Estimated by a model fitted to DFT

Q: What does estimated r2SCAN+rVV10 give for C2/m HgCdO2(11-1) on Fm-3m LaP(100)?
A: The interfacial work of separation is 1.25 J/m^2.

Q: What does estimated r2SCAN+rVV10 give for trigonal IrGe₄(0001) with a hexagonal TiB₂(0001) overlayer?
A: The interfacial work of separation is 4.53 J/m^2.

Q: What does estimated r2SCAN+rVV10 give for P63/mmc Ti2AlC(0001) on R-3 CaSnO3(10-14) (remark: this method failed a lab check: work of separation)?
A: The interfacial work of separation is 3.75 J/m^2.

Q: What does estimated r2SCAN+rVV10 give for P213 RhSi(100) on Pmmn RuB2(001)?
A: The interfacial work of separation is 3.73 J/m^2.

Task: estimate the estimated r2SCAN+rVV10 result for P-6m2 WC(10-11) on P63/mmc Cr2AlC(0001).
Answer: interfacial work of separation 5.22 J/m^2

Task: estimate the estimated r2SCAN+rVV10 result for Pm-3n V3Sb(110) on P-6m2 NbN(10-10).
Answer: interfacial work of separation 4.19 J/m^2

Q: What does estimated r2SCAN+rVV10 give for orthorhombic LaFeO₃(100) with a cubic ZrMo₂(110) overlayer (remark: this method failed a lab check: work of separation)?
A: The interfacial work of separation is 2.79 J/m^2.

Q: What does estimated r2SCAN+rVV10 give for La(001) on a TiSi-terminated Mn5Si3-structured Ti₅Si₃(101̄1) substrate (remark: this method has passed no lab check, and failed one on pairs that react)?
A: The interfacial work of separation is 2.62 J/m^2.